Properties predicted by machine learning for materials that may not exist

* Ir(111) on ZrN(110) (rock salt structure): ML-r²SCAN+rVV10 (remark: this method failed a lab check) work of separation 4.14 J/m²
* W2Zn3Ni [R-3m, rhombohedral]: ML-r2SCAN bulk modulus 213 GPa
* In2Pb5 [P4/mbm], (100) surface: ML-r2SCAN work function 3.92 eV
* YTa4AlV4B6 [P42/nnm, tetragonal]: ML-r²SCAN, quasi-harmonic to first order mean linear thermal expansion at 300 K by r2SCAN 6.1 10⁻⁶/K